NbVCTe2 (P3m1) by ML-r2SCAN+rVV10 → average interband contribution to Im(ε) in the 800–2500 nm range 27.2